Machine-learning estimates, not calculations

* BaSnO₃(100) (Pm3̄m)/MgSiAs₂(101) (I4̄2d): estimated r²SCAN+rVV10 interfacial work of separation 1.6 J m-2
* BeTe(111)B (F4̄3m)/Ba₂NF(0001) (R3̄m): estimated r²SCAN+rVV10 interfacial work of separation 1.02 J m-2